Estimates, from a fitted model

For each compound: ML-estimated energy of formation [eV/atom]; ML-estimated Debye θ [kelvins]; ML-estimated shear modulus μ [GPa]
Ta1 V7, -0.05, 340, 44.2
Mg4 Mn2 O15 Se3, -2.0, 450, 40.6
Ca2 O1 V4, -0.66, 360, 44.9
N1 Rb3, 0.08, 100, 3.31
Ag1 S2 Tl3, -0.30, 120, 9.6
Al1 Re1, -0.34, 460, 143
Br3 Lu1, -2.1, 140, 9.2
Ni2 Sr1, -0.09, 250, 31.8